Calculated results with some random noise added

approximate HSE06 run on monoclinic hafnium oxide in P2_1/c, W(Hf)–Y(Hf) center finished: transition level above valence band (0/-1) = 3.56 eV
approximate HSE06 run on sapphire (alumina), Ge(Al)–Ti(Al) center (remark: some electrons of Ge_Al–Ti_Al(-3) may be the host's own) finished: transition level above valence band (-3/-4) = 7.66 eV
approximate HSE06 run on monoclinic zirconia, La(Zr)–H(i) center (remark: the host may rearrange around La_Zr–H_i(+2)) finished: transition level above valence band (+2/+1) = -0.02 eV
approximate HSE06 run on monoclinic gallium oxide, C(O)–Zn(Ga) center finished: transition level above valence band (-1/-2) = 3.98 eV